# Output of a DFT surrogate

At the ML-DFT (r2SCAN) level, the Gd$_{3}$NS$_{3}$ (101) surface in Pnma, No. 62 shows a surface energy of 0.68 J/m2.

At the ML-r²SCAN+U level, the AlCrO$_{3}$ (001) surface in P$\bar{1}$, No. 2 shows a surface energy of 1.59 J/m2.

At the ML-DFT (r2SCAN) level, the ordered Ba$_{0.5}$Sr$_{0.5}$MgTaN$_{3}$ (102) surface in Amm2, No. 38 shows a surface energy of 1.28 J/m2.

According to ML-r²SCAN+rVV10, the Au$_{2}$S$_{3}$Sn (010) surface in Cmc2$_{1}$, No. 36 has a surface energy of 0.29 J/m2.

At the ML-DFT (r2SCAN) level, the AuLa$_{2}$O$_{4}$ (001) surface in I4/mmm, No. 139 shows a surface energy of 0.93 J/m2.

At the ML-DFT (r2SCAN) level, the CuPt$_{3}$Sc$_{4}$ (10$\bar{1}$4) surface in R$\bar{3}$m, No. 166 shows a surface energy of 1.45 J/m2.

According to ML-r²SCAN+rVV10, the InSb$_{3}$Se$_{6}$ (10$\bar{1}$) surface in P2$_{1}$/m, No. 11 has a surface energy of 0.23 J/m2.

At the ML-DFT (r2SCAN) level, the (211) surface of SrCr2O7 in P42/nmc shows a surface energy of 0.25 J/m2.

According to ML-DFT (r2SCAN), the InO$_{10}$TaTi$_{2}$Zn$_{2}$ (120) surface in Pbcm, No. 57 has a surface energy of 0.97 J/m2.

At the ML-DFT (r2SCAN) level, the AlC$_{2}$Ce$_{4}$Se (0001) surface in P6$_{3}$mc, No. 186 shows a surface energy of 0.93 J/m2.

According to ML-DFT (r2SCAN), the (041) surface of KN5 in Cmcm has a surface energy of 0.11 J/m2.

According to ML-DFT (r2SCAN), the B$_{4}$Ti$_{2}$V (101) surface in Immm, No. 71 has a surface energy of 3.50 J/m2.

According to ML-DFT (r2SCAN), the C$_{2}$Dy$_{3}$Nd$_{3}$Pb$_{2}$ (11$\bar{2}$0) surface in R$\bar{3}$m, No. 166 has a surface energy of 1.13 J/m2.

At the ML-DFT (r2SCAN) level, the InNi$_{6}$Pd$_{2}$Sn$_{3}$Sr$_{6}$ (01$\bar{1}$5) surface in R3m, No. 160 shows a surface energy of 0.80 J/m2.

At the ML-r²SCAN+U+rVV10 level, the Cl$_{6}$CrLiRb$_{2}$ (10$\bar{1}$1) surface in P$\bar{3}$m1, No. 164 shows a surface energy of 0.25 J/m2.

According to ML-r²SCAN+rVV10, the BiMg$_{2}$O$_{6}$V (110) surface in Cmcm, No. 63 has a surface energy of 0.98 J/m2.

According to ML-DFT (r2SCAN), the (100) surface of Ni14IrCu in Amm2 has a surface energy of 2.22 J/m2.

At the ML-DFT (r2SCAN) level, the (110) surface of Sc2ON in Fd-3m shows a surface energy of 1.87 J/m2.

According to ML-r²SCAN+U, the (11-20) surface of CrWF6 in R-3 has a surface energy of 1.11 J/m2.

At the ML-DFT (r2SCAN) level, the BFe$_{2}$Tc (001) surface in Cmcm, No. 63 shows a surface energy of 2.92 J/m2.

At the ML-DFT (r2SCAN) level, the (110) surface of Sc5Ru4Pd in P4/mmm shows a surface energy of 1.97 J/m2.

According to ML-DFT (r2SCAN), the BCoNi (112) surface in P4/mbm, No. 127 has a surface energy of 2.63 J/m2.

According to ML-r²SCAN+rVV10, the BiGaPd (110) surface in I$\bar{4}$3m, No. 217 has a surface energy of 0.72 J/m2.

At the ML-DFT (r2SCAN) level, the AlMg$_{2}$N$_{4}$Sb (110) surface in Pmn2$_{1}$, No. 31 shows a surface energy of 1.58 J/m2.